# Values estimated by a neural network (not first-principles results)

| crystal | space group | theory | longitudinal sound velocity vL [km s⁻¹] |
|---|---|---|---|
| PtRu₅Sc₆ | Cmmm, #65 | ML-DFT-r2SCAN | 5.47 |
| MnZn8CrFeAg5 | Pmmm | ML-DFT-r2SCAN | 4.17 |
| Al₅Ca₄ | P6₃/mmc, #194 | ML-DFT-r2SCAN | 6.16 |
| SnNi₄GaS | Cmcm, #63 | ML-DFT-r2SCAN | 5.19 |
| SrFeSb | Pnma | ML-r2SCAN+rVV10 | 4.04 |
| CuRhGa4 | I4/mcm | ML-DFT-r2SCAN | 4.30 |
| MgZrAu₂ | Fm3̄m, #225 | ML-DFT-r2SCAN | 3.89 |
| In₉Ge₃₆Sb₂As | I4₁md, #109 | ML-DFT-r2SCAN | 4.46 |
| Ir₄SnSc₂Se₂S₈ | F4̄3m, #216 | ML-DFT-r2SCAN | 4.71 |
| Pb₂CuAgTe₄ | Fmm2, #42 | ML-r2SCAN+rVV10 | 2.55 |
| AgZr₂Sb | I4/mmm, #139 | ML-DFT-r2SCAN | 4.64 |
| RuIr₃Ga₁₂Ca₄ | I4mm, #107 | ML-DFT-r2SCAN | 4.25 |
| Pt₁₂CrZn₅NbCa₅ | C2/m, #12 | ML-DFT-r2SCAN | 4.06 |
| InZn₅Au₆ | Immm, #71 | ML-DFT-r2SCAN | 3.26 |
| Mo₃Ni₃Fe₂ | Pm3̄n, #223 | ML-DFT-r2SCAN | 6.12 |
| Ti₃Bi₆SO₁₈ | P1, #1 | ML-DFT-r2SCAN | 4.16 |